amorphous Se33Ge11Te56 was studied in ML-r2SCAN+D3 (remark: a learned potential made the glass), where its form. energy equals 0.0 eV atom⁻¹.
amorphous Al18Ge39Te43 was studied in ML-r2SCAN+D3 (remark: a learned potential made the glass), where its form. energy equals -0.1 eV atom⁻¹.
Within ML-r2SCAN meta-GGA, strontium silicon aluminum oxynitride glass (Si/(Sr+Si+Al) = 0.3, Al/(Sr+Si+Al) = 0.18, N/(N+O) = 0.12) (remark: a learned potential made the glass) is found to have a form. energy of -2.9 eV atom⁻¹.
Within ML-r2SCAN+D3, S0.62As0.28Si0.1 glass (remark: a learned potential made the glass) is found to have a form. energy of -0.2 eV atom⁻¹.
Within ML-r2SCAN meta-GGA, amorphous Al58Si42 oxynitride with 40% N (remark: a learned potential made the glass) is found to have a form. energy of -2.2 eV atom⁻¹.
amorphous Sr32Ta27Y23As18 oxide was studied in ML-r2SCAN meta-GGA (remark: a learned potential made the glass), where its form. energy equals -3.1 eV atom⁻¹.
Within ML-r2SCAN+D3, Se0.44Ge0.34Ga0.22 glass (remark: a learned potential made the glass) is found to have a form. energy of -0.3 eV atom⁻¹.
Within ML-r2SCAN meta-GGA, silicon lanthanum aluminum oxynitride glass (La/(Si+La+Al) = 0.43, Al/(Si+La+Al) = 0.06, N/(N+O) = 0.18) (remark: a learned potential made the glass) is found to have a form. energy of -3.0 eV atom⁻¹.
silicon aluminum oxynitride glass (Al/(Si+Al) = 0.37, N/(N+O) = 0.14) was studied in ML-r2SCAN meta-GGA (remark: a learned potential made the glass), where its form. energy equals -2.7 eV atom⁻¹.
Si0.53Mg0.44Ti0.03O1.56 glass was studied in ML-r2SCAN meta-GGA (remark: a learned potential made the glass), where its form. energy equals -2.9 eV atom⁻¹.
Te0.42Se0.31As0.23Ge0.04 glass was studied in ML-r2SCAN+D3 (remark: a learned potential made the glass), where its form. energy equals 0.0 eV atom⁻¹.
Se0.45Te0.39Si0.16 glass was studied in ML-r2SCAN+D3 (remark: a learned potential made the glass), where its form. energy equals -0.1 eV atom⁻¹.
Y0.54Si0.31Mg0.15O1.58 glass was studied in ML-r2SCAN meta-GGA (remark: a learned potential made the glass), where its form. energy equals -3.4 eV atom⁻¹.
Within ML-r2SCAN+D3, S0.64Ge0.23Ga0.13 glass (remark: a learned potential made the glass) is found to have a form. energy of -0.4 eV atom⁻¹.
Within ML-r2SCAN meta-GGA, amorphous Si47Ta36Ti17 oxide (remark: a learned potential made the glass) is found to have a form. energy of -2.9 eV atom⁻¹.
Within ML-r2SCAN meta-GGA, amorphous Sr45Ga44Y11 oxide (remark: a learned potential made the glass) is found to have a form. energy of -2.8 eV atom⁻¹.